These notes report only estimates from a machine-learned model of what the named methods would give, not calculations or measurements. Some random noise has been added.

Checked the estimated r2SCAN interfacial dopant segregation energy for the alpha-FeSi2/SiGe(001) heterointerface hosting substitutional Te (remark: an idealized interface) and got -1.66 eV.
Estimated r2SCAN | one O atom in an interstitial position at the junction of Zr5Ge3 (Mn5Si3 type) and Ge(111) (remark: an idealized interface) | segregation energy (best interface site versus semiconductor bulk, negative values favour pile-up) | about -1.9 eV
According to estimated HSE06, the overall binding energy for a complex of one vacancy and one Sn and two Zn on adjoining lattice sites in germanium (remark: all defects neutral) equals 2.9 eV.
This section concerns Cd substituting for Si directly beside the Li interstitial in Si (Fd-3m), whose association energy (energy released on pairing, with all species neutral) in estimated HSE06 is about 1.6 eV.
The neutral-state binding energy that estimated HSE06 assigns to a complex of vanadium on the Ge sublattice and an interstitial Cu atom at nearest-neighbour separation in SiGe, ordered as zinc blende (the real alloy is random) is 2.20 eV.
For a system consisting of the nearest-neighbour configuration of substitutional Se on the Ge site and a vacant Ge site in SiGe, ordered as zinc blende (the real alloy is random), the estimated HSE06 complex binding energy (sum of the two neutral formation energies minus that of the neutral pair) is 2.4 eV.
In estimated r2SCAN, the interfacial dopant segregation energy associated with an extra F atom between lattice sites at the plane of contact between Pt3In and Si(001) (remark: an idealized interface) is -1.76 eV.
The estimated r2SCAN number for the dopant segregation energy (best interface site relative to the semiconductor interior, negative if the interface is preferred) of a single Zr interstitial at the buried interface of Os (hcp)-covered Ge(111) (remark: an idealized interface) is -2.97 eV.
